Calculated results with some random noise added

With approximate HSE06, we obtain for gallium at the aluminum position neighboring nitrogen at the oxygen position in α-Al2O3 a trap level Et − Ev (3+/2+) of 1.02 eV.
Calculations on tin at the hafnium position neighboring an interstitial copper atom in monoclinic HfO2 [No. 14] with approximate HSE06 (remark: some electrons of Sn_Hf–Cu_i(-3) may be the host's own; the host may rearrange around Sn_Hf–Cu_i(-3)) yield a trap level Et − Ev (-/3-) of 5.26 eV.
Calculations on niobium at the zirconium position neighboring an interstitial hydrogen atom in monoclinic ZrO2 with approximate HSE06 yield a trap level Et − Ev (+/0) of 3.34 eV.
With approximate HSE06, we obtain for gallium at the silicon position neighboring a carbon self-interstitial in 4H-SiC a trap level Et − Ev (0/-) of 1.73 eV.